- non-crystalline Sb40Se36S14Ge10: ML-r²SCAN+D3 (remark: a learned potential made the glass) energy of formation per atom -0.1 eV per atom
- non-crystalline SiO2-Al2O3-SrO (molar ratio 70.5:15.6:13.9): ML-DFT-r2SCAN (remark: a learned potential made the glass) energy of formation per atom -3.0 eV per atom
- amorphous As52Si12Se36: ML-r²SCAN+D3 (remark: a learned potential made the glass) energy of formation per atom -0.1 eV per atom
- non-crystalline Te38Sb35S14Ge13: ML-r²SCAN+D3 (remark: a learned potential made the glass) energy of formation per atom 0.0 eV per atom
- non-crystalline SiO2-Al2O3-Sc2O3-TiO2 (molar ratio 73.7:11.1:5.8:9.4): ML-DFT-r2SCAN (remark: a learned potential made the glass) energy of formation per atom -3.0 eV per atom
- non-crystalline SiO2-La2O3 (molar ratio 98:2): ML-DFT-r2SCAN (remark: a learned potential made the glass) energy of formation per atom -3.0 eV per atom
- non-crystalline Se47Ge44Ga9: ML-r²SCAN+D3 (remark: a learned potential made the glass) energy of formation per atom -0.2 eV per atom
- non-crystalline S62Se20Sb18: ML-r²SCAN+D3 (remark: a learned potential made the glass) energy of formation per atom 0.0 eV per atom
- non-crystalline Te51Se31Sb10Si8: ML-r²SCAN+D3 (remark: a learned potential made the glass) energy of formation per atom 0.0 eV per atom
- non-crystalline Te66Ge28Ga6: ML-r²SCAN+D3 (remark: a learned potential made the glass) energy of formation per atom 0.0 eV per atom
- amorphous Si42Al37Mg17Ti4 oxide: ML-DFT-r2SCAN (remark: a learned potential made the glass) energy of formation per atom -3.0 eV per atom
- non-crystalline Te81Sb13Ge6: ML-r²SCAN+D3 (remark: a learned potential made the glass) energy of formation per atom 0.1 eV per atom
- non-crystalline Se55Sb28Te17: ML-r²SCAN+D3 (remark: a learned potential made the glass) energy of formation per atom -0.1 eV per atom
- non-crystalline SiO2-Ga2O3-Y2O3 (molar ratio 81:16.1:3): ML-DFT-r2SCAN (remark: a learned potential made the glass) energy of formation per atom -2.8 eV per atom
- non-crystalline Si0.59Ti0.41ON0.67: ML-DFT-r2SCAN (remark: a learned potential made the glass) energy of formation per atom -2.1 eV per atom
- amorphous Si51Y49 oxynitride with 39% N: ML-DFT-r2SCAN (remark: a learned potential made the glass) energy of formation per atom -2.6 eV per atom
- non-crystalline Al0.55Si0.45O1.5N0.15: ML-DFT-r2SCAN (remark: a learned potential made the glass) energy of formation per atom -2.8 eV per atom
- non-crystalline Al2O3-SrO (molar ratio 81.8:18.2): ML-DFT-r2SCAN (remark: a learned potential made the glass) energy of formation per atom -3.2 eV per atom
- amorphous Ga34Sb24Se35Si7: ML-r²SCAN+D3 (remark: a learned potential made the glass) energy of formation per atom -0.3 eV per atom
- non-crystalline Se80Al16Ge4: ML-r²SCAN+D3 (remark: a learned potential made the glass) energy of formation per atom -0.2 eV per atom
- amorphous Sb52Al27Y21 oxide: ML-DFT-r2SCAN (remark: a learned potential made the glass) energy of formation per atom -2.5 eV per atom
- non-crystalline Se66S22Sb12: ML-r²SCAN+D3 (remark: a learned potential made the glass) energy of formation per atom 0.0 eV per atom
- non-crystalline La0.44Si0.32Y0.24O0.88N0.52: ML-DFT-r2SCAN (remark: a learned potential made the glass) energy of formation per atom -2.7 eV per atom
- non-crystalline Sc2O3-SiO2-Y2O3-Al2O3 (molar ratio 29.5:45:18.6:7): ML-DFT-r2SCAN (remark: a learned potential made the glass) energy of formation per atom -3.4 eV per atom